Within ML-r²SCAN with HSE06's shift, amorphous B53In47 oxide (remark: a learned potential made the glass; this method failed a lab check) is found to have an estimated E_Tauc of 3.7 eV.
orthorhombic InSiAs (space group Imm2, #44) was studied in ML-r2SCAN, where its enthalpy of formation equals -0.1 eV atom⁻¹.